According to ML-r2SCAN+rVV10, I-42d CuGaSe2(101) on Fm-3m KH(110), fit 3 (remark: this method failed a lab check) has an interfacial work of separation of 0.92 J m-2.

At the ML-r2SCAN+rVV10 level, a film of c-BN(100) on monoclinic tantalum diarsenide (20-1) (remark: this method failed a lab check) shows an interfacial work of separation of 1.68 J m-2.

According to ML-r2SCAN+rVV10, a film of cubic copper(I) bromide (110) on tetragonal tin dioxide (110), fit 3 (remark: this method failed a lab check) has an interfacial work of separation of 0.75 J m-2.

According to ML-r2SCAN+rVV10, a film of rhombohedral boron(11-20) on monoclinic Sb2AsS2(20-1) (remark: this method failed a lab check) has an interfacial work of separation of 1.71 J m-2.

According to ML-r2SCAN+rVV10, a film of orthorhombic Bi2TeO6(110) on tetragonal Sr3Ti2O7(001) (remark: this method failed a lab check) has an interfacial work of separation of 1.41 J m-2.

According to ML-r2SCAN+rVV10, a film of orthorhombic lanthanum yttrium oxide (100) on cubic lanthanum monosulfide (100) (remark: this method failed a lab check) has an interfacial work of separation of 1.22 J m-2.

According to ML-r2SCAN+rVV10, Pm-3m NbO(100) on I41/amd YSi2(001) (remark: this method failed a lab check) has an interfacial work of separation of 3.54 J m-2.

At the ML-r2SCAN+rVV10 level, P63/mmc La(0001) on Pnma PtSi(100), fit 2 (remark: this method failed a lab check) shows an interfacial work of separation of 3.42 J m-2.